At the ML-r2SCAN meta-GGA level, intermetallic SrPtCoAg2 (space group I-4m2, No. 119) shows a sunlight absorbed by an opaque piece of 43.3 %.
At the ML-r2SCAN meta-GGA level, CoNiAl2 (space group Fm-3m) shows a sunlight absorbed by an opaque piece of 44.3 %.
At the ML-r2SCAN meta-GGA level, YGa5Si2 (yttrium gallium silicide) (space group Immm, No. 71) shows a sunlight absorbed by an opaque piece of 22.7 %.
At the ML-r2SCAN meta-GGA level, intermetallic FeCuAl (space group P-62m, No. 189) shows a sunlight absorbed by an opaque piece of 37.9 %.